Task: estimate the ML-r2SCAN result for Y14Zn2Ga7SnH4 in P-4m2.
Answer: ħω_p 1.81 eV

Q: What does ML-r2SCAN+rVV10 with HSE06 band edges give for I-42d AgAlSe2(101) contacted by Pnma Ni2Si(101), lattice match 2 (remark: this method failed a lab check)?
A: The electron injection barrier is 1.01 eV.